Source of all values: a machine-learned model estimating the named method's output, not calculations or measurements. Some random noise has been added.

The ML-HSE06 functional places the pair binding energy (neutral charge states, negative if unbound) for a pair of adjacent defects in monolayer WSe2 comprising one S atom adsorbed on the sheet and substitutional Ni on the W site at 1.2 eV.
Applied to W(110)/rock salt-type HfN(110) with 9.2 atoms of Cl per square nanometre between film and substrate (remark: this method has passed no lab check, and failed one on pairs that react), ML-r2SCAN+rVV10 gives the relaxed work of separation as 1.33 J/m².
The ML-r2SCAN number for the interfacial segregation energy (energy at the preferred interface site, taking the semiconductor interior as zero) of substitutional Sb located at the Si(001)/amorphous Hf2La2O7 boundary (remark: an idealized interface; a learned potential made the glass) is 0.19 eV.
Entry for one N atom in an interstitial position at the interface between TiN and Si(001) (remark: an idealized interface): ML-r2SCAN interfacial segregation energy = -2.3 eV.
In the case of the first-neighbour pair formed by substitutional Br on the O site and Te on the O sublattice in Hf0.5Zr0.5O2 in hafnia's polar orthorhombic form, with Hf and Zr in alternate (001) planes, the binding energy (neutral pair relative to its separate neutral parts, positive if bound) from ML-HSE06 is -0.2 eV.
The ML-r2SCAN interface segregation energy (lowest-energy interface site minus semiconductor bulk site) for one Ru atom in an interstitial position located at the Ge(111)/La boundary (remark: an idealized interface) is -2.6 eV.
With the ML-r2SCAN functional, the relaxed work of separation (impurity left on the energetically preferred surface) for the NiAl(110)-on-anti-rutile-type Ti2N(110) interface carrying F at 11.1 atoms per nm² (remark: not checked against measurements) works out to 0.1 J/m².
The ML-HSE06 number for the total binding energy (neutral cluster relative to all its separate neutral parts, positive if bound) of a vacancy with one S and two Sb on neighbouring lattice sites in germanium is 5.10 eV.
ML-HSE06 pair binding strength (energy by which the neutral pair lies below its separate neutral constituents) for a vacant Te site in the first coordination shell of one P atom in place of a host Te atom in zinc-blende ZnTe: 2.0 eV.
What does ML-HSE06 give for the defect-pair binding energy (all species neutral, positive for attraction) of the nearest-neighbour pair of substitutional Te and Zr on the Ge sublattice in germanium? about 1.4 eV.
We consider a defect pair in SiGe with the Sr-on-Si substitution next to the Pt-on-Si substitution, for which the ML-HSE06 binding energy (cost of moving the two defects far apart, all species neutral) is 0.8 eV.
